# Learned estimates of DFT results

When a (12-32)-oriented surface of rhombohedral cobalt carbide (Co7C6) [R-3, rhombohedral] is calculated with ML-r²SCAN, the surface energy γ is 1.86 J m⁻².
We ran ML-r²SCAN+rVV10 with HSE06 band edges on a Li_Hg center in orthorhombic mercury beryllium telluride (Hg2BeTe3) [Cmc2_1, orthorhombic] (remark: further charges may be stable) and found that its (-1/0) thermodynamic transition level above the valence band edge is 0.00 eV.
When rhombohedral Y3Cr6PC3S9 [R-3m, rhombohedral] is calculated with ML-r²SCAN+rVV10, the bulk modulus K is 89 GPa.
When non-crystalline Ge43S37Se20 is calculated with ML-r²SCAN+rVV10 (remark: a learned potential made the glass), the ΔE_f is -0.19 eV per atom.
We ran ML-r²SCAN on tetragonal intermetallic GaAu3Zn12 [P4/mmm, tetragonal] and found that its intraband plasma frequency is 8.66 eV.
We ran ML-r²SCAN+rVV10 on monoclinic yttrium silver barium telluride (YAgBaTe3) [P2_1/m, monoclinic] and found that its CBM effective mass is 0.43 m_e.
When Co(10-10)/ML GeS is calculated with ML-r²SCAN+rVV10 with HSE06 band edges (remark: this method failed a lab check), the Schottky barrier height for electrons is 0.84 eV.
We ran ML-r²SCAN with HSE06 band edges on La on Ca's site in Sr2CaO3 [P-3m1] (in the growth that favours it most) (remark: further charges may be stable) and found that its defect formation energy E^f for a mid-gap Fermi level is -1.65 eV.
We ran ML-r²SCAN on an amorphous SiO2–HfO2 dielectric stack incorporating a layer of Ho–Ca–O with cation fractions of 75% Ho and 25% Ca (remark: a learned potential made the glass; this method failed a lab check; the HfO2 is largely crystalline) and found that its change in threshold voltage is -0.503 V.
We ran ML-r²SCAN on a dilute Ir solute in Ti [Im-3m] and found that its solution enthalpy referenced to the pure solute element is -2.08 eV.
We ran ML-r²SCAN+rVV10 on rhombohedral C20H16 [R-3, rhombohedral] and found that its estimated band gap is 3.65 eV.
We ran ML-HSE06 + SOC on the junction between CdTe and CdSTe (Te fraction 0.625) grown on CdTe(001) (remark: this method failed a lab check) and found that its conduction-band edge of CdS0.375Te0.625 above that of CdTe is -0.33 eV.